Surrogate-model predictions for known or invented materials (not first-principles results)

We ran ML-r²SCAN on the (101) surface of Be2TiO4 (I-42d) and found that its specific surface energy is 1.2 J/m^2.

We ran ML-r2SCAN+rVV10 on an Ir$_{12}$H$_{10}$(21$\bar{1}$) slab (P2$_{1}$/c, No. 14) and found that its specific surface energy is 1.8 J/m^2.